Rough figures, taken from calculations and perturbed at random.

The approximate HSE06 with spin–orbit coupling value of the shift of the electron barrier for an amorphous Ni0.50(Si,Ge)0.50 contact on Si0.5Ge0.5 (sample 3) with P in place of the plane-1 Si atom at site 3 (adjacent to 3 Ni, 2 Ge and 1 Si) is -0.15 eV.
Approximate HSE06 with spin–orbit coupling puts the segregation energy from the bulk for substitutional Ga on Ge site 5 of plane 5, with 3 Ge and 1 Si nearest neighbors, in wide sample 3 of an amorphous Ti0.50(Si,Ge)0.50 contact to Si0.5Ge0.5 at -0.18 eV.
Our approximate HSE06 hybrid DFT estimate of the metastable transition level below conduction band (-1/-2) for a Ca-on-Hf substitution adjacent to a Ba-on-Hf substitution in monoclinic hafnia (remark: the host may rearrange around Ba_Hf–Ca_Hf(-2)) is about 4.90 eV.
Using approximate r2SCAN meta-GGA, we find that the migration barrier (along [1 0 1]) for Mn hopping between interstitial positions in monoclinic zirconium dioxide (P2_1/c, monoclinic, charge state +2, unpaired electrons: 3) (remark: If the spin changes on the way, to 5 unpaired electrons, the barrier in r2SCAN could be as low as 2.84 eV; If the spin changes on the way, to 5 unpaired electrons, the barrier in HSE06 could be as low as 2.46 eV) is about 3.38 eV.
Result for a Σ = 5 (210) boundary in iridium containing silicon in interstitial void 1, approximate HSE06 (Ansatz, on a learned potential's structure, mesh ang: 24) level, segregation energy per defect: -1.5 eV.
In the approximate r2SCAN meta-GGA description of C in place of Ge or Si at the interface of Ge on Si(110) (1.59×10¹⁴ per cm²), the energy relative to the main interface site (in place of Si, in the interior of Si) is 0.1 eV.
Approximate r²SCAN+rVV10 with HSE06 band edges predicts the electron barrier for monolayer BiOBr on NbSe2 (remark: this method failed a lab check: a barrier's change between two contacts, against spectra) to be 0.20 eV.
For a MgS(100) [Fm-3m]/CaNb2O6(010) [Pbcn] stack, we find the approximate r²SCAN+rVV10 with HSE06 band edges valence offset (film less substrate) to be 2.25 eV.
In the case of S substituting for Si in the film (site 1, 4 Ti and 3 Si neighbors) of the amorphous Ti0.50Si0.50/Si contact (wide sample 1), the shift of the electron barrier from approximate r²SCAN (VASP, unrelaxed) is 0.12 eV.
